Estimated by a model fitted to DFT

ML-estimated HSE06 run on 4H-CSi in P6₃mc, no. 186, Be–N complex (Be_Si–Nᵢ) (remark: shallow levels aren't counted) finished: transition level below conduction band (-1/-2) = 0.56 eV
ML-predicted HSE06 run on InGaZnO4 in P2/m, W on In's site next to interstitial Li, an ordered alloy finished: binding energy (positive if they attract) (between neutral defects) = -0.28 eV
ML-predicted HSE06 run on F₃Y in Pnma, no. 62, diffusion of interstitial Ga, orthorhombic, +3 charge state finished: migration barrier = 1.58 eV
ML-predicted HSE06 run on sapphire (Al₂O₃), Cl–Nb complex (Cl_O–Nb_Al) finished: binding energy (positive if they attract) (Fermi level at the valence band's top) = -0.73 eV
ML-estimated HSE06 run on monoclinic HfO2 in P21/c, C on O's site next to Li on Hf's site (remark: shallow levels aren't counted) finished: transition level above valence band (-3/-5) = 4.2 eV
ML-predicted HSE06 run on MgO, Al–Ca complex (Al_Mg–Ca_Mg) finished: binding energy (positive if they attract) (Al_Mg(+1) + Ca_Mg(0) → Al_Mg–Ca_Mg(+1)) = 0 eV
ML-predicted HSE06 run on ceria (CeO₂), Ba–Hf complex (Ba_Ce–Hf_Ce) finished: binding energy (positive if they attract) (Ba_Ce(0) + Hf_Ce(0) → Ba_Ce–Hf_Ce(0)) = 0.71 eV
ML-estimated HSE06 run on ZnSe in F-43m, S migration by the vacancy mechanism, zinc-blende, on Se's site, paired with a vacancy of Se, charge +2 finished: migration barrier = 1.53 eV
estimated HSE06 run on cubic In₂O₃, Br–vacancy complex (Br_O–V_In) (remark: shallow levels aren't counted) finished: transition level above valence band (+3/+2) = 0.45 eV
surrogate HSE06 run on anatase O₂Ti, Y–K complex (Y_Ti–Kᵢ) finished: binding energy (positive if they attract) (Y_Ti(-1) + K_i(+1) → Y_Ti–K_i(0)) = 0.08 eV
estimated HSE06 run on wurtzite GaN in P63mc, interstitial Li next to interstitial N finished: binding energy (positive if they attract) (Li_i(+1) + N_i(+1) → Li_i–N_i(+2)) = -0.36 eV
ML-predicted HSE06 run on hexagonal La₂O₃ in P-3m1, no. 164, As–Cu complex (As_O–Cuᵢ) (remark: shallow levels aren't counted) finished: transition level above valence band (+8/+6) = 0.87 eV
ML-estimated HSE06 run on tetragonal O₃SrTi in I4/mcm, no. 140, P–vacancy complex (P_O–V_O) (remark: shallow levels aren't counted) finished: transition level below conduction band (+7/+5) = 1.63 eV
ML-estimated HSE06 run on ordered Hf₀.₅Zr₀.₅O₂ in Pc, no. 7, Cd–Se complex (Cd_Hf–Se_O), long-range-ordered alloy finished: binding energy (positive if they attract) (Cd_Hf(-2) + Se_O(+2) → Cd_Hf–Se_O(0)) = 1.68 eV
ML-estimated HSE06 run on beta-N₄Si₃, Mg–Y complex (Mg_Si–Y_Si) finished: binding energy (positive if they attract) (Mg_Si(-2) + Y_Si(-1) → Mg_Si–Y_Si(-3)) = -1.22 eV
ML-r2SCAN run on O₂Si in P3₂21, no. 154, diffusion of interstitial Br, α-quartz, -1 charge state finished: migration barrier = 0.27 eV